Crystal & Symmetry & Method & Shear modulus [GPa] \\
\hline
Ag$_{16}$Ba$_7$RuTe$_8$Sb$_{16}$ & P1, No. 1 & ML-r2SCAN+rVV10 & 18.3 \\